Properties predicted by machine learning for known or invented materials (not calculations):

ML-r2SCANh run on Li9Ag3BiNb3O16 (#160), V_O[0] center, O-rich regime finished: E_f = 1.79 eV
ML-r2SCAN+rVV10 run on monolayer HfS2 on Mg(10-10) finished: unrelaxed work of adhesion = 0.83 J/m2
ML-HSE06 on a learned potential's paths run on AgSrF3 (Pm-3m), F migration by the interstitial mechanism, charge: -1, path: the easiest finished: activation energy for migration = 0.13 eV
ML-r2SCAN+rVV10 run on ZrSiS/ML WSSe (S side down) finished: unrelaxed work of adhesion = 0.30 J/m2
ML-r2SCAN run on lithium gallium aluminum sulfide (Li2GaAlS4) (#82), (102)-oriented surface finished: γ_surf = 0.66 J/m2
ML-r2SCAN+rVV10 run on cubic KMgF3(110)/α-Li3N(10-10) stack (remark: this method failed a lab check) finished: ideal work of separation (W_sep) = 0.64 J/m2
ML-r2SCAN run on ScRhPtAu (Pmmm), (102) surface finished: work function φ = 4.46 eV
ML-r2SCAN+rVV10 run on hafnium zinc antimonide (Hf5ZnSb3) (#193) finished: estimated bandgap energy = 0.00 eV
ML-r2SCAN+rVV10 run on interface between Ca(001) and LiYF4(101) (remark: this method failed a lab check) finished: separation work = 0.59 J/m2
ML-r2SCAN run on Mn3Zn on an amorphous Al2O3 substrate (remark: a learned potential made the glass) finished: unrelaxed W_sep = 1.11 J/m2
ML-r2SCAN run on radium niobium oxide (Ra2Nb2O7) (#12), (110)-oriented surface, from the bulk band edges finished: valence band maximum below the vacuum level = 6.20 eV
ML-r2SCAN run on amorphous As87Al13 oxynitride with 30% N (remark: a learned potential made the glass) finished: E_form = -1.49 eV per atom